Surrogate-model predictions (not first-principles results):

At the ML-DFT (r2SCAN) level, Ir2MgNd2 (space group P4/mbm) shows a bulk modulus B of 95 GPa. According to ML-DFT (r2SCAN), Pt5CoPd6 (space group Cmmm) has a bulk modulus B of 217 GPa.